Rough figures, taken from calculations and perturbed at random.

With approximate r²SCAN+rVV10, the work per unit area to rigidly separate the interface for single-layer BiOI supported on Au (111) is 0.71 J m-2.
Going by approximate r²SCAN with HSE06 band edges, the φ_Bp for Mo₂N on an InAlAs₂ (001) substrate (remark: this method failed its lab check) should be 1.4 eV.
The approximate DFT (r2SCAN) (0/−2) defect level above the top of the valence band for the Hᵢ-Hᵢ associate in 4H-SiC is 3.00 eV.
Approximate DFT (r2SCAN) | Ga migration by the vacancy mechanism in Ag (Fm-3m, fcc, on Ag's site, paired with a vacancy of Ag) | vacancy–solute binding energy (positive values indicate attraction) | 0.07 eV
Property: conduction-band offset ΔE_c (Al₂Si₂O₇ minus InP); system: a-Al₂Si₂O₇/InP (remark: a learned potential made the glass; this method failed its lab check); approximate r²SCAN with hybrid band edges value: about 4.3 eV.
The value we adopt for the approximate r²SCAN+rVV10 interfacial work of separation of Ag (001) in contact with SiO₂ (0001) (quartz type) (remark: this method failed a lab check: a work of adhesion's change between two substrates) is 0.1 J m-2.
For a system consisting of V_{Nb}-mediated Ag_{Nb} diffusion in bcc Nb, the approximate DFT (r2SCAN) 3D migration barrier is 0.64 eV.
The minimum energy found with respect to the nearest pair for charge -2 and defect–defect distance 5.06 Å that approximate DFT (r2SCAN) assigns to the C_{S}-Mo_{W} associate in tungstenite (WS₂) (P6₃/mmc) is -0.27 eV.
